Surrogate-model predictions

## ZrIr3 (111) on top of CaCO3 (10-14)
ML-r2SCAN+rVV10 results
remark: this method failed a lab check: work of separation
work of interfacial separation: 1.06 J m-2

## MnAl (201) on top of Cu (100)
ML-r2SCAN+rVV10 results
work of interfacial separation: 3.04 J m-2

## I4/mcm W2B(211) on Pm-3m Ti3InN(100)
ML-r2SCAN+rVV10 results
work of interfacial separation: 4.35 J m-2

## RuO2 (100) on top of InGaSb2 (100) [zincblende (110)]
ML-r2SCAN+rVV10 results
remark: this method failed a lab check: work of separation
work of interfacial separation: 1.31 J m-2

## BaSnO3 (110) on top of SrBiO3 (010)
ML-r2SCAN+rVV10 results
work of interfacial separation: 2.4 J m-2

## Fd-3m Pd13Te3(111) on P6322 Ni3N(0001)
ML-r2SCAN+rVV10 results
work of interfacial separation: 3.38 J m-2

## YCu5 (10-10) on top of Zr3GeO8 (101)
ML-r2SCAN+rVV10 results
remark: this method failed a lab check: work of separation
work of interfacial separation: 1.98 J m-2

## Au (111) on top of WN (10-10)
ML-r2SCAN+rVV10 results
work of interfacial separation: 0.99 J m-2

## P4/mmm MnIr(112) on Fm-3m Mg2Si(111)
ML-r2SCAN+rVV10 results
remark: this method failed a lab check: work of separation
work of interfacial separation: 2.74 J m-2

## Ni3B (010) on top of Ni (110)
ML-r2SCAN+rVV10 results
work of interfacial separation: 4.64 J m-2

## P63/mmc Ta2GaC(0001) on Fm-3m RbI(110)
ML-r2SCAN+rVV10 results
remark: this method failed a lab check: work of separation
work of interfacial separation: 0.52 J m-2

## Zr3Te (101) on top of tetragonal GeO2 (110)
ML-r2SCAN+rVV10 results
remark: this method failed a lab check: work of separation
work of interfacial separation: 2.16 J m-2

## TeO2 (110) on top of BaGeF6 (10-10)
ML-r2SCAN+rVV10 results
work of interfacial separation: 0.41 J m-2

## fcc Co (111) on top of Ag2MoO4 (111)
ML-r2SCAN+rVV10 results
remark: this method failed a lab check: work of separation
work of interfacial separation: 1.31 J m-2

## I4/mmm Pt2Si(100) on I-42d AgInS2(110)
ML-r2SCAN+rVV10 results
remark: this method failed a lab check: work of separation
work of interfacial separation: 1.27 J m-2

## P63/mmc Os(0001) on Fm-3m SrO(100)
ML-r2SCAN+rVV10 results
remark: this method failed a lab check: work of separation
work of interfacial separation: 0.92 J m-2

## P42/nmc Nb4O5(201) on Pm-3m LaPb3(111)
ML-r2SCAN+rVV10 results
work of interfacial separation: 1.46 J m-2

## Fm-3m LaSe(100) on P-31m Li2ZrF6(10-10)
ML-r2SCAN+rVV10 results
remark: this method failed a lab check: work of separation
work of interfacial separation: 0.37 J m-2

## Fdd2 PdF4(100) on Fd-3m Si(100)
ML-r2SCAN+rVV10 results
work of interfacial separation: 4.76 J m-2

## Tb (0001) on top of Pa (110)
ML-r2SCAN+rVV10 results
work of interfacial separation: 3.07 J m-2

## Zr2Ni (110) on top of SrMg (111)
ML-r2SCAN+rVV10 results
work of interfacial separation: 2.14 J m-2

## PdTe (0001) on top of hexagonal NbN (10-11)
ML-r2SCAN+rVV10 results
work of interfacial separation: 2.92 J m-2

## La (001) on top of NaTaO3 (001) (orthorhombic perovskite type)
ML-r2SCAN+rVV10 results
remark: this method failed a lab check: a work of adhesion's change between two substrates
work of separation (WoS): 1.4 J m-2

## La3TaO7 (110) on top of RbErO2 (10-14)
ML-r2SCAN+rVV10 results
work of interfacial separation: 1.31 J m-2